Learned estimates of DFT results

monoclinic Ta11Nb3Ge6C5 (P2/m, No. 10) by ML-DFT (r2SCAN) -> predicted energy gap 0.00 eV